At the ML-DFT-r2SCAN level, Al3 Mg1 N5 Si1 [Pmn2$_1$, no. 31] shows a static permittivity of 8.2.
According to ML-r²SCAN, with HSE06's ε∞, Ga3 Gd1 O6 [C2/c, no. 15] has a static permittivity of 12.6.
At the ML-HSEsol level, Ga2 Hg1 Te4 [I-4, no. 82] shows a static permittivity of 12.9.
According to ML-DFT-r2SCAN, LiFeSi2O6 [Cc] has a static permittivity of 8.0.
At the ML-r²SCAN and r²SCAN+rVV10 level, Cl4 I8 In3 Ir3 [I-4m2, no. 119] shows a static permittivity of 8.0.
According to ML-r²SCAN and r²SCAN+rVV10, Al3 As2 Cu1 Te2 [P3$_1$, no. 144] has a static permittivity of 10.4.
According to ML-r²SCAN and r²SCAN+rVV10, Cr1 O3 [Pnma, no. 62] has a static permittivity of 8.6.
At the ML-DFT-r2SCAN level, As2 Sr1 [P2$_1$/c, no. 14] shows a static permittivity of 17.2.
At the ML-DFT-r2SCAN level, Bi8 Ca6 Cs3 K4 Rb1 Y2 [P-1, no. 2] shows a static permittivity of 12.9.
At the ML-r²SCAN+U level, Na3Fe2AlO6 [C2/m] shows a static permittivity of 12.3.
According to ML-DFT-r2SCAN, C1 Mg1 N2 [P6$_3$/mmc, no. 194] has a static permittivity of 7.5.
According to ML-r²SCAN+U and HSE06, O10 Tc2 Ti3 [I4$_1$md, no. 109] has a static permittivity of 87.
At the ML-DFT-HSE06 level, O5 Se1 Sn1 [Pnma, no. 62] shows a static permittivity of 7.7.
According to ML-r²SCAN and r²SCAN+rVV10, Cs3 Cu8 K5 S5 Te3 [Imm2, no. 44] has a static permittivity of 7.7.
According to ML-r²SCAN and r²SCAN+rVV10, Be3ZnCoB12S23 [Cm] has a static permittivity of 8.4.
According to ML-DFT-HSE06, K3PtO2 [Pnnm] has a static permittivity of 8.7.
According to ML-DFT-r2SCAN, Sn3AsS4F3 [R3] has a static permittivity of 12.8.
At the ML-DFT-r2SCAN level, Mg1 O5 P1 Rb3 [Cm, no. 8] shows a static permittivity of 7.0.
According to ML-r²SCAN and r²SCAN+rVV10, Ge1 O14 S2 Te7 [Pnma, no. 62] has a static permittivity of 17.8.
At the ML-DFT-HSE06 level, O4 Ti1 Zn2 [C2/m, no. 12] shows a static permittivity of 46.1.
According to ML-DFT-HSE06, As1 Rb3 S3 Te1 [Pnma, no. 62] has a static permittivity of 6.6.
At the ML-DFT-r2SCAN level, Mg1 Se5 Zn4 [P3m1, no. 156] shows a static permittivity of 8.7.
At the ML-DFT-r2SCAN level, Nd4 O12 Pt3 [I-43d, no. 220] shows a static permittivity of 16.0.
At the ML-DFT-r2SCAN level, C$_7$H$_8$N$_4$S [P1, no. 1] shows a static permittivity of 4.11.